a-Y₀.₃₇Si₀.₃₇Al₀.₂₆O₁.₆₉; ML-r2SCAN meta-GGA (remark: a learned potential made the glass); energy of formation (E_form) -3.32 eV atom⁻¹